Surrogate-model predictions

When one Hf atom in place of a host Be atom paired with B on the Be sublattice at nearest-neighbour distance in bromellite (BeO) is calculated with surrogate HSE06 (remark: shallow levels aren't counted), the -3/-4 level relative to the VBM is 9.3 eV.